Estimates for ideal, clean interfaces

- film of platinum digermanide (101) (Pnnm) on beryllium(101̄1) (P6₃/mmc): ML-predicted r2SCAN+rVV10 work of separation per unit area 2.6 J/m^2
- Fm-3m PmPo(100) on C2/c BiVO4(010): ML-predicted r2SCAN+rVV10 (remark: this method failed a lab check: work of separation) work of separation per unit area 1.4 J/m^2
- Cmcm YGe(010) on P63/mmc BN(0001): ML-predicted r2SCAN+rVV10 (remark: this method failed a lab check: work of separation) work of separation per unit area 0.34 J/m^2
- film of Ta₂AlC(0001) (P6₃/mmc) on dysprosium(0001) (P6₃/mmc): ML-predicted r2SCAN+rVV10 work of separation per unit area 3.48 J/m^2
- film of neodymium monotelluride (100) (Fm3̄m) on titanium hydride (112) (I4/mmm): ML-predicted r2SCAN+rVV10 work of separation per unit area 1.37 J/m^2
- Os(0001) on Ga2O3(010) (β-gallia structure): ML-predicted r2SCAN+rVV10 (remark: this method failed a lab check: a work of adhesion's change between two substrates) interface separation energy 2.17 J/m^2
- film of hafnium disilicide (010) (Cmcm) on boron(011̄2) (R3̄m): ML-predicted r2SCAN+rVV10 (remark: this method failed a lab check: work of separation) work of separation per unit area 4.61 J/m^2
- film of barium calcium tungstate (001) (I4/m) on aluminum niobate (001) (C2/m): ML-predicted r2SCAN+rVV10 work of separation per unit area 1.13 J/m^2
- film of SrNbO₃(010) (Pnma) on hafnium nitride (100) (Fm3̄m): ML-predicted r2SCAN+rVV10 work of separation per unit area 1.88 J/m^2
- film of zinc diselenide (100) (Pa3̄) on Rb₂CaH₄(001) (I4/mmm): ML-predicted r2SCAN+rVV10 work of separation per unit area 0.3 J/m^2
- P63/mmc Pt2B(0001) on Im-3m V(110): ML-predicted r2SCAN+rVV10 work of separation per unit area 5.19 J/m^2
- Fm-3m Au(111) on R-3m RbLuS2(0001): ML-predicted r2SCAN+rVV10 (remark: this method failed a lab check: work of separation) work of separation per unit area 0.42 J/m^2
- film of tetrairon nitride (100) (Pm3̄m) on zinc telluride (100) (F4̄3m): ML-predicted r2SCAN+rVV10 (remark: this method failed a lab check: work of separation) work of separation per unit area 2.03 J/m^2
- film of hafnium monosilicide (210) (Pnma) on Ca₂PI(0001) (R3̄m): ML-predicted r2SCAN+rVV10 (remark: this method failed a lab check: work of separation) work of separation per unit area 0.27 J/m^2
- film of platinum monogermanide (001) (Pnma) on Ni₃Sn₄(100) (C2/m): ML-predicted r2SCAN+rVV10 work of separation per unit area 2.5 J/m^2
- film of MnIr(112) (P4/mmm) on CuAu(110) (P4/mmm): ML-predicted r2SCAN+rVV10 work of separation per unit area 3.32 J/m^2
- film of niobium-tin(111) (Pm3̄n) on gallium(100) (Cmce): ML-predicted r2SCAN+rVV10 work of separation per unit area 3.26 J/m^2
- film of sodium lutetium sulfide (101̄4) (R3̄m) on scandium fluoride (100) (Pm3̄m): ML-predicted r2SCAN+rVV10 work of separation per unit area 0.81 J/m^2
- film of molybdenum dioxide (100) (P4₂/mnm) on niobium phosphide (001) (I4₁md): ML-predicted r2SCAN+rVV10 work of separation per unit area 3.06 J/m^2
- film of niobium nitride (101̄2) (P6̄m2) on indium(101) (I4/mmm): ML-predicted r2SCAN+rVV10 work of separation per unit area 2.58 J/m^2
- film of chromium dioxide (101) (P4₂/mnm) on titanium carbide (100) (Fm3̄m): ML-predicted r2SCAN+rVV10 work of separation per unit area 2.5 J/m^2
- film of LaRh₂(110) (Fd3̄m) on scandium digermanide (010) (Cmcm): ML-predicted r2SCAN+rVV10 work of separation per unit area 3.48 J/m^2
- Fd-3m LaMg2(110) on Fm-3m Cs2PbCl6(110): ML-predicted r2SCAN+rVV10 (remark: this method failed a lab check: work of separation) work of separation per unit area 2.56 J/m^2
- film of lanthanum dihydride (111) (Fm3̄m) on dititanium carbide (111) (Fd3̄m): ML-predicted r2SCAN+rVV10 work of separation per unit area 2.43 J/m^2